Estimates for ideal, clean interfaces

Calculations on cubic VH2(110)/β-W(100) with surrogate r2SCAN+rVV10 yield a work of interfacial separation of 4.32 J m-2.
With surrogate r2SCAN+rVV10, we obtain for trigonal SrMg2N2(10-11)/orthorhombic InPO4(010) a work of interfacial separation of 1.34 J m-2.
Calculations on bcc Nb(110)/NiAs-type RhTe(10-10) with surrogate r2SCAN+rVV10 yield a work of interfacial separation of 3.09 J m-2.
Calculations on bcc Li(110)/orthorhombic Mo2C(010) with surrogate r2SCAN+rVV10 yield a work of interfacial separation of 2.66 J m-2.
Calculations on Im-3m K(110) on I-42d CuBS2(101) with surrogate r2SCAN+rVV10 (remark: this method failed a lab check: work of separation) yield a work of interfacial separation of 0.93 J m-2.
With surrogate r2SCAN+rVV10, we obtain for cubic TaN(100)/cubic LaPd3(100) a work of interfacial separation of 2.67 J m-2.
Calculations on cubic Mo3Si(100)/cubic antiperovskite Ca3PN(100) with surrogate r2SCAN+rVV10 (remark: this method failed a lab check: work of separation) yield a work of interfacial separation of 2.58 J m-2.
Calculations on hexagonal YGa2(10-11)/tetragonal MoSi2(101) with surrogate r2SCAN+rVV10 yield a work of interfacial separation of 2.39 J m-2.
Calculations on Cmcm VB(001) on Fm-3m SrF2(110) with surrogate r2SCAN+rVV10 (remark: this method failed a lab check: work of separation) yield a work of interfacial separation of 0.98 J m-2.
With surrogate r2SCAN+rVV10, we obtain for orthorhombic ScAlN2(100) [wurtzite (11-20)]/orthorhombic SnS(100) a work of interfacial separation of 1.1 J m-2.
With surrogate r2SCAN+rVV10, we obtain for fcc Pd(100)/bcc Li(100) a work of interfacial separation of 3.3 J m-2.
Calculations on the Y(0001)/Nb2O5(111) interface with surrogate r2SCAN+rVV10 (remark: this method failed a lab check: a work of adhesion's change between two substrates) yield a work of separation (WoS) of 3.78 J m-2.
With surrogate r2SCAN+rVV10, we obtain for the Cu3Au(111)/Mg-terminated MgB2(0001) interface (remark: this method has passed no lab check, and failed one on pairs that react) a work of separation (WoS) of 2.75 J m-2.
With surrogate r2SCAN+rVV10, we obtain for L12 ScRh3(110)/rhombohedral CaPtF6(01-12) (remark: this method failed a lab check: work of separation) a work of interfacial separation of 2.77 J m-2.
With surrogate r2SCAN+rVV10, we obtain for orthorhombic V3B4(001)/zinc-blende ZnTe(110) (remark: this method failed a lab check: work of separation) a work of interfacial separation of 2.08 J m-2.
Calculations on hexagonal GaS(0001)/tetragonal Y2Ge2O7(100) with surrogate r2SCAN+rVV10 yield a work of interfacial separation of 0.3 J m-2.
With surrogate r2SCAN+rVV10, we obtain for C2/m NbTe2(10-1) on P-3m1 Sb2Te(0001) a work of interfacial separation of 0.24 J m-2.
With surrogate r2SCAN+rVV10, we obtain for the Zr(0001)/ZnO(10−10) interface (remark: this method failed a lab check: a work of adhesion's change between two substrates) a work of separation (WoS) of 2.81 J m-2.
Calculations on tetragonal MgF2(101)/orthorhombic GeS(100) with surrogate r2SCAN+rVV10 yield a work of interfacial separation of 0.3 J m-2.
With surrogate r2SCAN+rVV10, we obtain for P4/mmm FePt(101) on C2/m Lu2Si2O7(110) (remark: this method failed a lab check: work of separation) a work of interfacial separation of 1.01 J m-2.
Calculations on hexagonal Pt2Si3(0001)/tetragonal MnGa(001) with surrogate r2SCAN+rVV10 yield a work of interfacial separation of 3.48 J m-2.
With surrogate r2SCAN+rVV10, we obtain for Bi(0001) on ZrO2(001) (tetragonal zirconia structure) (remark: this method failed a lab check: a work of adhesion's change between two substrates) a work of separation (WoS) of 0.34 J m-2.
Calculations on fcc Ac(111)/cubic Ir(111) with surrogate r2SCAN+rVV10 yield a work of interfacial separation of 4.02 J m-2.
Calculations on cubic NaCl(110)/tetragonal WO3(001) with surrogate r2SCAN+rVV10 yield a work of interfacial separation of 0.25 J m-2.
With surrogate r2SCAN+rVV10, we obtain for tetragonal MnPd(001)/fcc Pt(100) a work of interfacial separation of 5.82 J m-2.
With surrogate r2SCAN+rVV10, we obtain for L10 MnPt(101)/cubic TiIr3(111) a work of interfacial separation of 4.83 J m-2.
Calculations on trigonal PtSe2(0001)/trigonal IrGe4(10-11) with surrogate r2SCAN+rVV10 yield a work of interfacial separation of 0.57 J m-2.
With surrogate r2SCAN+rVV10, we obtain for cubic Fe(110)/orthorhombic VB(010) a work of interfacial separation of 6.07 J m-2.
With surrogate r2SCAN+rVV10, we obtain for P6/mmm MgB2(0001) on R-3c Ni3C(10-14) a work of interfacial separation of 4.62 J m-2.
With surrogate r2SCAN+rVV10, we obtain for the Cu3Au(111)/VN(110) interface (remark: this method has passed no lab check, and failed one on pairs that react) a work of separation (WoS) of 2.7 J m-2.
With surrogate r2SCAN+rVV10, we obtain for 1T-PdTe2(0001)/monoclinic Ta2Se3(10-1) a work of interfacial separation of 0.41 J m-2.
Calculations on TaN(10-10) (P-62m)/orthorhombic Si2N2O(110) with surrogate r2SCAN+rVV10 (remark: this method failed a lab check: work of separation) yield a work of interfacial separation of 2.97 J m-2.